Calculated results with some random noise added

monoclinic HfO2 (space group P21/c), Y on Hf's site next to interstitial F / approximate HSE06 (remark: Y_Hf–F_i(0) can rearrange into a lower defect; the host may rearrange around Y_Hf–F_i(0); the host may rearrange around Y_Hf–F_i(-1); Y_Hf–F_i can rearrange into a lower defect) / (0/-) charge transition level below the CBM: 4.77 eV
4H-SiC, B$_{i}$ diffusion, 1+ charge state / approximate r2SCAN / E$_{mig}$ within the (0 0 1) plane: 1.07 eV